MgAlSbTe (R3m) / ML-HSE06 with spin-orbit coupling / predicted band-gap energy: 1.97 eV
strontium silicon aluminum oxynitride glass (Sr0.42Si0.35Al0.23O1.177N0.192) / ML-HSE06 (remark: a learned potential made the glass) / predicted band gap including tail states: 4.20 eV
Ca2TiReO6 (P21/m) / ML-HSE06 / predicted band-gap energy: 1.76 eV
a-ZrO2/BiY interface / ML-r2SCAN (remark: a learned potential made the glass) / W_sep (unrelaxed): 2.07 J/m^2
InAlP (56.25% In)/In0.4375Ga0.5625As0.9375P0.0625 interface (substrate: InAs(001)) / ML-HSE06+SOC (remark: this method failed a lab check) / conduction band lineup (In0.4375Ga0.5625As0.9375P0.0625 measured from In0.5625Al0.4375P): -0.70 eV
In4Ga2Sb5P (P212121), (101) face / ML-RPBE / RPBE adsorption energy of N: 1.19 eV
K2Pd3PtSe6 (R-3m) / ML-r2SCAN+rVV10 / predicted band-gap energy: 0.90 eV
MgMoN2(0001) (P63/mmc) covered by CuAlS2(101) (I-42d) / ML-r2SCAN+rVV10 with HSE06 band edges / valence band lineup (CuAlS2 measured from MgMoN2): -2.14 eV
interface between Cu(111) and rock salt-type MgO(001) / ML-r2SCAN+rVV10 with HSE06 band edges / n-SBH: 3.74 eV
LiCaMoO4Cl (P21/m), migration of the Li vacancy, ion charge: 1, path: the easiest / ML-r2SCAN on a learned potential's paths / Em: 0.70 eV
PdAu10Zn2 (Fmmm), (133) face / ML-r2SCAN / WF: 5.02 eV
2L-CuBr(OH) / ML-r2SCAN+rVV10 (remark: this method failed a lab check) / ideal work of separation: 0.389 J/m^2